Machine-learning estimates, not calculations

The F_C-Mg_Si complex in 4H-SiC was studied in ML-predicted HSE06 (remark: shallow levels aren't counted), where its transition level above valence band (0/-1) equals 1.88 eV. Within ML-estimated HSE06, Al on W's site next to Cu on W's site in tungstenite (WS2) (P63/mmc) (remark: shallow levels aren't counted) is found to have a transition level above valence band (0/-1) of 0.1 eV. C on O's site next to Ca on Y's site in bixbyite Y2O3 was studied in ML-HSE06 (remark: shallow levels aren't counted), where its 0/-1 charge-state transition energy above the VBM equals 3.61 eV. The Fe_Al-O_i pair in wurtzite AlN was studied in estimated HSE06 (remark: shallow levels aren't counted), where its 0/-2 thermodynamic level (from VBM) equals 2.95 eV. S substituting for O adjacent to one Hf atom in place of a host Zr atom in Hf0.5Zr0.5O2 in hafnia's polar orthorhombic form, with Hf and Zr in alternate (001) planes was studied in estimated HSE06 (remark: shallow levels aren't counted), where its transition level above valence band (0/-1) equals 5.17 eV. A complex of substitutional In on the Hf sublattice and a missing Hf atom in monoclinic HfO2 (P21/c) was studied in ML-predicted HSE06 (remark: shallow levels aren't counted), where its transition level for -3/-5 relative to the VBM equals 2.44 eV. The In_P substitutional defect and Mg occupying one In site on neighbouring sites in zinc-blende InP was studied in estimated HSE06 (remark: shallow levels aren't counted), where its energy of the +2/+1 transition above the valence band top equals 0.11 eV. Substitutional Cu on the Ti sublattice beside a Ba_Ti substitution in anatase (TiO2) was studied in ML-predicted HSE06 (remark: shallow levels aren't counted), where its energy of the -4/-5 transition above the valence band top equals 2.27 eV. Within ML-HSE06, one Mo atom in place of a host C atom with a single Si atom replacing C as its nearest neighbour in diamond (remark: shallow levels aren't counted) is found to have a ε(0/-1) above the valence band maximum of 4.72 eV. Within surrogate HSE06, the 1NN complex of substitutional Mn on the Ga site with the V_Ga defect in zinc-blende GaAs (remark: shallow levels aren't counted) is found to have a transition level above valence band (+1/0) of 0.09 eV. Within surrogate HSE06, the Ag_Ge-Bi_Ge complex in germanium (remark: shallow levels aren't counted) is found to have a ε(0/-1) − E_V of 0.29 eV. Within surrogate HSE06, the Ca_B-V_B pair in BN (F-43m) (remark: shallow levels aren't counted) is found to have a -2/-3 level, VBM-referenced of 3.91 eV. Within estimated HSE06, one Sr atom in place of a host Si atom next to a single F atom replacing O in orthorhombic Si2N2O (remark: shallow levels aren't counted) is found to have a +2/+1 level relative to the VBM of 0.13 eV. Within surrogate HSE06, the P_O-Zn_i pair in wurtzite ZnO (remark: shallow levels aren't counted) is found to have a +3/+2 level relative to the VBM of 0.14 eV. A nearest-neighbor pair of a Cl interstitial and Fe substituting for Al in corundum (Al2O3) was studied in ML-predicted HSE06 (remark: shallow levels aren't counted), where its +1/0 ionization level above the VBM equals 2.85 eV. Within ML-estimated HSE06, P on O's site next to S on O's site in alpha-quartz SiO2 (P3221) (remark: shallow levels aren't counted) is found to have a +3/+2 level relative to the VBM of 0.64 eV.